Estimates for ideal, clean interfaces

Formula & Method & Remark & Work of separation [J/m^2] \\
\hline
MoN(0001)/Rh(001) interface & ML-predicted r2SCAN+rVV10 & this method has passed no lab check, and failed one on pairs that react & 3.9 \\
C(111) (Fd-3m)/SiC(110) (F-43m) & ML-predicted r2SCAN+rVV10 & - & 5.8 \\
P-3m1 Hf2N2S(0001) on R-3m RbNdO2(0001) & ML-predicted r2SCAN+rVV10 & - & 0.4 \\
Pt$_{2}$Si$_{3}$(0001) (P6$_{3}$/mmc)/Pd$_{2}$Si(0001) (P-62m) & ML-predicted r2SCAN+rVV10 & - & 3.1 \\
W(110) (Im-3m)/ZnAs(010) (Pbca) & ML-predicted r2SCAN+rVV10 & this method failed a lab check: work of separation & 2.8 \\
ThSe(100) (Fm-3m)/NbN(100) (Fm-3m) & ML-predicted r2SCAN+rVV10 & - & 1.3 \\
Pd(001) on Li2O(110) (antifluorite structure) & ML-predicted r2SCAN+rVV10 & this method failed a lab check: a work of adhesion's change between two substrates & 1.4 \\
Fd-3m LiGa(111) on C2/m Ga4GeO8(20-1) & ML-predicted r2SCAN+rVV10 & this method failed a lab check: work of separation & 0.9 \\
P63/mcm Hf5Si3(0001) on Pnma HfSi(001) & ML-predicted r2SCAN+rVV10 & - & 3.7 \\
Cmcm ZrSi2(001) on R-3c InF3(10-14) & ML-predicted r2SCAN+rVV10 & this method failed a lab check: work of separation & 1.6 \\
Sr$_{3}$Ti$_{2}$O$_{7}$(001) (I4/mmm)/NdAlO$_{3}$(01-12) (R-3c) & ML-predicted r2SCAN+rVV10 & - & 1.4 \\
CuSe$_{2}$(010) (Pnnm)/PdGa(100) (P2$_{1}$3) & ML-predicted r2SCAN+rVV10 & - & 1 \\
Fm-3m HoTe(100) on P42/mnm MnO2(100) & ML-predicted r2SCAN+rVV10 & this method failed a lab check: work of separation & 2.4 \\
Fm-3m Au(111) on P42/nmc HfO2(100) & ML-predicted r2SCAN+rVV10 & this method failed a lab check: work of separation & 0.9 \\
Ar(100) (Fm-3m)/BaBr$_{2}$(100) (Pnma) & ML-predicted r2SCAN+rVV10 & - & 0.1 \\
P63/mmc Ti2AlN(0001) on Cmcm NiB(010) & ML-predicted r2SCAN+rVV10 & - & 4.8 \\
TaO$_{2}$(110) (P4$_{2}$/mnm)/NbSe$_{2}$(0001) (P6$_{3}$/mmc) & ML-predicted r2SCAN+rVV10 & - & 0.5 \\
ZnO(10-10) (P6$_{3}$mc)/SrCaSn(100) (Pnma) & ML-predicted r2SCAN+rVV10 & - & 1.7 \\
Ag$_{2}$F(10-10) (P-3m1)/InN(11-20) (P6$_{3}$mc) & ML-predicted r2SCAN+rVV10 & this method failed a lab check: work of separation & 1.7 \\
P63/mmc MnAs(10-10) on Ibam V6Si5(110) & ML-predicted r2SCAN+rVV10 & - & 2.5 \\
HoHg(110) (Pm-3m)/HfO$_{2}$(110) (Pca2$_{1}$) & ML-predicted r2SCAN+rVV10 & this method failed a lab check: work of separation & 2.6 \\
MgPdF$_{6}$(0001) (R-3)/AlPO$_{4}$(0001) (P3$_{1}$21) & ML-predicted r2SCAN+rVV10 & - & 1.8 \\
PtIn$_{2}$(110) (Fm-3m)/Ti$_{2}$AlC(0001) (P6$_{3}$/mmc) & ML-predicted r2SCAN+rVV10 & - & 3.3 \\
Fm-3m LaMg3(111) on Fm-3m Rb2Te(111) & ML-predicted r2SCAN+rVV10 & this method failed a lab check: work of separation & 0.5 \\